Machine-learning estimates, not calculations

ML-r²SCAN run on SiC (P63mc), Co migration by the interstitial mechanism, 4H, charge +1 finished: migration barrier = 2.22 eV
ML-predicted r²SCAN run on BAs (F-43m), Ta migration by the vacancy mechanism, zinc-blende, on B's site, paired with a vacancy of B, charge +1 finished: migration barrier = 3.89 eV